README: all listed values are machine-learned estimates of what the stated method would give and should not be cited as calculations or measurements. Some random noise has been added.

When an interstitial H atom paired with a single Sb atom replacing Y at nearest-neighbour distance in bixbyite Y2O3 (remark: all defects neutral) is treated with ML-predicted HSE06, the pairwise binding energy is 1.5 eV.
If you need the neutral binding energy (referenced to the two isolated neutral defects, positive if pairing is favoured) for the nearest-neighbour configuration of substitutional P on the O site and an extra vanadium atom between lattice sites in θ-Al2O3, ML-predicted HSE06 gives 4.58 eV.
The ML-predicted HSE06 defect-pair binding energy for the W-on-Al substitution immediately neighbouring Mn at an interstitial site in LaAlO3 (remark: all defects neutral) is 2.2 eV.
The predicted pair stabilization energy (energy saved by combining two neutral defects into a neutral complex) for Hf at an interstitial site with a single Cu interstitial as its nearest neighbour in Ga2O3, using ML-predicted HSE06, is about -1.2 eV.
For a pair of adjacent defects in rutile GeO2 comprising an interstitial Ni atom and the Sb_O substitutional defect (remark: all defects neutral), the binding energy at the ML-predicted HSE06 level of theory is about 1.9 eV.
For the W_Ti substitutional defect adjacent to vanadium at an interstitial site in tetragonal SrTiO3, the pair dissociation energy (energy needed to split the neutral pair into isolated neutral defects) at the ML-predicted HSE06 level of theory is about 2.2 eV.
The ML-predicted HSE06 pair binding strength (energy by which the neutral pair lies below its separate neutral constituents) for a pair of adjacent defects in zinc-blende InP comprising one Ni atom in an interstitial position and the Mo interstitial is 1.1 eV.
Density functional theory with ML-predicted HSE06 puts the defect-defect binding energy for the 1NN complex of an interstitial N atom with the C_O substitutional defect in SnO (remark: all defects neutral) at about 2.31 eV.
The ML-predicted HSE06 defect-defect binding energy for Si occupying one W site as a nearest neighbour of one F atom in place of a host Se atom in monolayer WSe2 (remark: all defects neutral) is 2.7 eV.
The ML-predicted HSE06 functional places the complex binding energy (sum of the two neutral formation energies minus that of the neutral pair) for the first-neighbour pair formed by Ru at an interstitial site and N occupying one O site in tetragonal SrTiO3 at about 2.9 eV.
For the pairing energy (isolated neutral defects minus neutral pair, positive if bound) of N occupying one O site paired with N occupying one O site at nearest-neighbour distance in θ-Al2O3, ML-predicted HSE06 yields 0.3 eV.
The entry for the La-on-B substitution paired with a single N atom replacing As at nearest-neighbour distance in zinc-blende BAs records the ML-predicted HSE06 binding energy (neutral pair relative to its separate neutral parts, positive if bound) as about 3.24 eV.
Using ML-predicted HSE06, we find that the neutral complex binding energy for the F_C substitutional defect and a single Cl atom replacing C in adjacent positions in the SiC (F-43m) lattice is 2.3 eV.
Turning to Si at a site normally held by O next to an extra Hf atom between lattice sites in fluorite CeO2, the ML-predicted HSE06 neutral-pair binding energy (positive when the pair is more stable than its separate neutral parts) amounts to 0.90 eV.
Turning to the Ni-on-Ga substitution in the first coordination shell of the Cu_i defect in GaN (P63mc), the ML-predicted HSE06 neutral-state binding energy amounts to 2.3 eV.
When one Al atom in place of a host W atom as a nearest neighbour of Nb at a site normally held by W in monolayer WS2 is treated with ML-predicted HSE06, the binding energy (neutral pair relative to its separate neutral parts, positive if bound) is 0.9 eV.
Applied to N at a site normally held by O next to H at a site normally held by O in bixbyite In2O3, ML-predicted HSE06 gives the binding energy (drop in energy from two distant neutral defects to one neutral pair) as 0.9 eV.
